ML-r2SCAN gives Yb2Zn(SO4)2(TeO3)2 in No. 2 (300 K) a median free path (heat carriers) of 18.2 nm.